Throughout this document, values are a machine-learned model's estimates of what the named functional would produce, not calculations or measurements. Some random noise has been added.

In the estimated HSE06 description of a Sn_Si-Feᵢ pair in alpha-quartz silica, the binding energy of the complex (neutral pair from neutral constituents, positive if bound) is 1.49 eV.
The estimated HSE06 number for the association energy (energy released on pairing, with all species neutral) of one ruthenium atom adsorbed on the sheet adjacent to the scandium-on-Te substitution in MoTe<sub>2</sub> monolayer is 1.81 eV.
We consider a close oxygen Frenkel pair (V_O–Oᵢ) in HfO₂ (Pca2₁), for which the estimated HSE06 binding energy for neutral defects (energy released on pairing) is 7.5 eV.
System: the C_O–O_i center in MgO (No. 225); functional: estimated HSE06; pairing energy (neutral defects, positive = bound): 3.25 eV.
The entry for a complex of a Pt interstitial defect and a Sb substitutional on O in cubic Sc$_{2}$O$_{3}$ (Ia-3, no. 206) records the estimated HSE06 E$_{b}$ (neutral defects, isolated defects minus complex) as 4.0 eV.
As for a defect pair of Cl incorporated on the N sublattice and Sb incorporated on the N sublattice in zinc-blende BN, the pairing energy for neutral pair from neutral constituents (positive = bound) with estimated HSE06 comes out at -0.4 eV.
Method: estimated HSE06; property: binding energy (positive if they attract) (between neutral defects); structure: the complex formed by the zirconium interstitial and cadmium on the indium site in bixbyite In₂O₃ (Ia3̄); value: about 3.6 eV.
